Estimates from a network trained on simulations for known or invented materials:

| Formula | Functional | Remark | Unrelaxed work of separation [J/m²] |
|---|---|---|---|
| largely disordered Sr3Nb gate electrode on a-HfSiO4 | ML-r²SCAN | a learned potential made the glass | 3.1 |
| crystalline Ta3HfN4 gate electrode on a-HfO2 | ML-r²SCAN | a learned potential made the glass | 1.2 |
| Au3Os gate electrode on a-Al2O3 | ML-r²SCAN | a learned potential made the glass | 0.6 |
| BaTi gate electrode on a-Al2O3 | ML-r²SCAN | a learned potential made the glass | 2.4 |
| crystalline PtRe gate electrode on a-Al2O3, with 2 O/nm² at the interface | ML-r²SCAN | a learned potential made the glass | 1.7 |
| Co3Ag gate electrode on a-HfO2 | ML-r²SCAN | a learned potential made the glass | 0.8 |
| OsSr gate electrode on a-HfO2 | ML-r²SCAN | a learned potential made the glass | 2.3 |
| crystalline Mo3WC4 gate electrode on a-Al2O3 | ML-r²SCAN | a learned potential made the glass | 0.9 |
| MoV gate electrode on a-SiO2 | ML-r²SCAN | a learned potential made the glass | 2.0 |
| Ir3Mg gate electrode on a-ZrO2 | ML-r²SCAN | a learned potential made the glass | 2.8 |
| GaPt gate electrode on a-Al2O3, with 2 O/nm² at the interface | ML-r²SCAN | a learned potential made the glass | 2.0 |
| Ag3Ru gate electrode on a-ZrO2 | ML-r²SCAN | a learned potential made the glass | 0.5 |
| Sn3Sc gate electrode on a-Al2O3 | ML-r²SCAN | a learned potential made the glass | 1.1 |
| Mo3Sc gate electrode on a-SiO2 | ML-r²SCAN | a learned potential made the glass | 2.7 |
| Y3La on amorphous Al2O3 | ML-r²SCAN | a learned potential made the glass | 3.8 |
| largely disordered YNi gate electrode on a-HfO2 | ML-r²SCAN | a learned potential made the glass | 3.9 |